Estimates, from a fitted model

For each compound: ML-estimated lattice thermal conductivity [W/(m K)]; ML-estimated highest Raman-active frequency [cm⁻¹]; ML-estimated bulk modulus [GPa]; ML-estimated mean atomic volume [Å³]; ML-estimated enthalpy of formation ΔH_f [eV/atom]
CaVCo2Sb2 3.86, 310, 81, 18.74, -0.47
Al4Se3 3.04, 404, 45.2, 22.5, -0.70
F-43m GaP0.33Sb0.67 15.8, 338, 68, 25.4, -0.31
SiSbTe2.85Se0.15 0.76, 467, 31.4, 31.3, -0.16
NbLi7As4 2.37, 433, 34.5, 18.05, -0.75
GeBi3SbS7 0.71, 351, 38.3, 24.4, -0.34
P4/nmm La0.98Pr0.02Mn0.93Sb2 2.10, 177, 58, 26.8, -0.8
PdCoSb6 (Im-3, no. 204) 2.35, 226, 85, 24.2, -0.21
Cr2VTe4 2.19, 255, 45.0, 23.3, -0.43
BaAsPd 2.64, 200, 66, 25.9, -1.0
Al2Sr5N6 (Pnma, no. 62) 2.67, 769, 83, 17.04, -1.0
Co1.9Pd0.1B 7.4, 578, 236, 9.13, -0.25
Ag2SbTe3 0.53, 152, 37.7, 27.6, -0.12
Dy3Ge2Pd2 2.59, 215, 100, 20.8, -1.0
Im-3 Nd0.85Fe4Sb11.9Bi0.1 1.18, 254, 90, 22.4, -0.20